Estimates from a network trained on simulations for known or invented materials

According to ML-HSE06 with spin–orbit coupling, In0.75Al0.25As/InP on In0.875Al0.125As(001) (remark: this method failed a lab check) has an electron barrier from the first layer into the second of 0.14 eV.
At the ML-DD-RSH-CAM level, Hf on Tb's site in TbErAg2Se4 (Cmm2) (remark: further charges may be stable; 4f levels left out) shows a transition level above valence band (+1/0) of 1.61 eV.